Crystal, Space group, Case, Method, Remark, (0/-1) CTL above the VBM [eV]
AgBe2AlTe4, "I-42m, No. 121", aluminum vacancy defect (VAl), ML-r2SCAN+rVV10 with HSE06 band edges, further charges may be stable, 0.55
PbMg8Cd3S12, "P1, No. 1", gallium dopant on a lead site (GaPb), ML-HSE06, further charges may be stable, 1.71
ordered Mg0.5Cd0.5Te, "Pmc21, No. 26", lithium dopant on a magnesium site (LiMg), ML-HSE06, further charges may be stable, 0.24
Ta4Co5As5, "I-4, No. 82", tin dopant on an arsenic site (SnAs), ML-r2SCAN with HSE06 band edges, further charges may be stable, 0.99
LaInTe3, "Cmc21, No. 36", tin dopant on an indium site (SnIn), ML-r2SCAN+rVV10 with HSE06 band edges, further charges may be stable, 0.89
AuAsO4, "C2/c, No. 15", chromium dopant on an arsenic site (CrAs), ML-DD-RSH-CAM, further charges may be stable, 4.06
Lu4VAuS2O7, "P-3m1, No. 164", zirconium dopant on a lutetium site (Zr_Lu), ML-r2SCAN with HSE06 band edges, further charges may be stable, 2.04
Ge3TeS2, P3m1, Sb on Ge's site, ML-r2SCAN+rVV10 with HSE06 band edges, further charges may be stable, 0.50
C2H9NO6P2, P-1, P on H's site, ML-HSE06, further charges may be stable, 5.88
BaMo4O8(PO4)2, "I-42m, No. 121", potassium dopant on a barium site (KBa), ML-HSE06, further charges may be stable, 1.06
Al5P3S3, "Pmm2, No. 25", sulfur vacancy defect (VS), ML-r2SCAN with HSE06 band edges, further charges may be stable, 2.00
BaAl(BO3)F2, "P-62c, No. 190", cobalt dopant on an aluminum site (CoAl), ML-HSE06, further charges may be stable, 3.01
Ca2P2S6, "P21/c, No. 14", nitrogen dopant on a sulfur site (NS), ML-HSE06, further charges may be stable, 1.07
Sr3LaP3, "P213, No. 198", germanium dopant on a phosphorus site (GeP), ML-r2SCAN+rVV10 with HSE06 band edges, further charges may be stable, 0.58
Na2SiO2(OH)2·4H2O, P-1, Al on Si's site, ML-r2SCAN+rVV10 with HSE06 band edges, further charges may be stable, 2.26
Ca3In2As4, C2/c, V on In's site, ML-HSE06, further charges may be stable, 0.78